Estimated by a model fitted to DFT

monoclinic HfO2 (space group P21/c), nearest-neighbor Sn_Hf–H_i pair
functional: ML-HSE06
binding energy of the complex ((Sn_Hf-H_i)′′′ formed from Sn_Hf′′ + H_i′, positive = bound): -0.14 eV